Please note that all values here are machine-learned estimates of the indicated method's results, not actual calculations or measurements. Some random noise has been added.

Result for a defect pair in silicon with the Zn-on-Si substitution next to the Ni interstitial, ML-HSE06 level, neutral-pair binding energy: 1.7 eV.
We consider interstitial Sc and Zr at an interstitial site side by side in ZnTe (F-43m) (remark: all defects neutral), for which the ML-HSE06 pair binding energy is 0.5 eV.
The predicted relaxed work of separation for Tl(0001)/lithium niobate-type LiTaO3(10-10) with O at a coverage of 1.78 ML between film and substrate (remark: this method failed a lab check: a work of adhesion's change between two substrates), using ML-r2SCAN+rVV10, is about 0.2 J/m2.
For the interface segregation energy of one C atom in an interstitial position at the interface that SiGe(110) forms with NbSi2 (remark: an idealized interface), ML-r2SCAN yields -1.4 eV.
This section concerns the first-neighbour pair formed by one Ru atom in place of a host Si atom and a single Sc interstitial in SiGe, ordered as zinc blende (the real alloy is random), whose association energy (energy released on pairing, with all species neutral) in ML-HSE06 is 2.1 eV.
For the Ta(110)/spinel-type MgAl2O4(001) boundary decorated with 0.89 ML of C (remark: not checked against measurements), the relaxed work of separation (impurity left on the energetically preferred surface) expected from ML-r2SCAN is 0.51 J/m2.
In this work, the pair binding strength (energy by which the neutral pair lies below its separate neutral constituents) for Au at an interstitial site directly beside one O atom in an interstitial position in SiGe, ordered as zinc blende (the real alloy is random) at the ML-HSE06 level is about 1.1 eV.
At the ML-r2SCAN level, the relaxed work of separation for a film of Cu(001) on TiC(110) (rock salt structure) with 8.8 atoms/nm² of N at the interface (remark: not checked against measurements) is 1.44 J/m2.
For reference, the ML-HSE06 neutral-pair binding energy (positive when the pair is more stable than its separate neutral parts) for Bi substituting for Ga and the Cl interstitial on neighbouring sites in GaN (P63mc) is about 2.15 eV.
Density functional theory with ML-HSE06 puts the neutral complex binding energy for the nearest-neighbour configuration of an interstitial Na atom and Br occupying one As site in GaAs (F-43m) at 0.5 eV.
According to ML-r2SCAN, the segregation energy (negative when the best interface site is more stable than a site inside the semiconductor) for an interstitial S atom at the interface between TaGe2 (CrSi2 type) and Si(110) (remark: an idealized interface) equals about -2.3 eV.
Here the relaxed separation work (lower of the values for leaving the impurity on the film or on the substrate) for Cu(111)/Ta-ended TaN(0001) (tungsten carbide structure) with 11.5 Mg atoms per square nanometre between film and substrate (remark: this method has passed no lab check, and failed one on pairs that react) is given by ML-r2SCAN+rVV10 as 2.68 J/m2.
